We used a machine-learned model to estimate what the named method would give for every value below; these are not calculations or measurements. Some random noise has been added.

In this work, the work of adhesion (energy per area to part the interface into relaxed surfaces, leaving the impurity where the energy is lower) for the Cu(111)-on-Sc-ended aluminium diboride-type ScB2(0001) interface carrying 1/2 ML of F (remark: not checked against measurements) at the ML-estimated r2SCAN level is about 0.2 J/m2.
The ML-estimated r2SCAN value of the work of separation (relaxed separated slabs minus the joined interface, per unit area, with the impurity on its preferred side) for the K(110)/B-ended CuAl2-type Ta2B(001) interface after the addition of 1.57 ML of O (remark: not checked against measurements) is about 1.0 J/m2.
Entry for Sn(100) on MoO2(010) (tugarinovite structure) with O at 8.4 atoms per nm² where the two meet (remark: this method has passed no lab check, and failed one on pairs that react): ML-estimated r2SCAN+rVV10 relaxed work of separation = 0.92 J/m².
Going by ML-estimated r2SCAN, the interfacial work of separation (both surfaces relaxed, impurity retained by the one that binds it more strongly) for the Cu(001)/TiO2-ended BaTiO3(001) (cubic perovskite structure) boundary decorated with B at an areal density of 6.3 nm^-2 (remark: not checked against measurements) should be about 1.58 J/m2.
We report the ML-estimated r2SCAN relaxed interfacial work of separation for Cu(111) bonded to Co2Si-type Ni2Si(210) with S at an areal density of 8.1 nm^-2 in between (remark: not checked against measurements) as 1.1 J/m².
As for the Na(110)/B-ended rhombohedral MoB2-type MoB2(0001) boundary decorated with 1.4e14 atoms/cm² of Mn (remark: this method has passed no lab check, and failed one on pairs that react), the relaxed work of separation (cost per unit area of detaching the film, with the impurity on the more favourable face) with ML-estimated r2SCAN+rVV10 comes out at 2.2 J/m².
According to ML-estimated r2SCAN, the separation energy per unit area (after relaxation, impurity kept on the side that minimizes the energy) for the interface between Ba(110) and rock salt-type TiN(110) containing P at a coverage of 1.33 ML (remark: not checked against measurements) equals about 0.95 J/m2.
